Learned estimates of DFT results for materials that may not exist (not first-principles results):

Q: What does ML-r2SCAN+rVV10 give for a Ba₃MgNb₂O₉(0001)/Cu₂GeS₃(010) stack?
A: The interface dipole is -2.3 eV.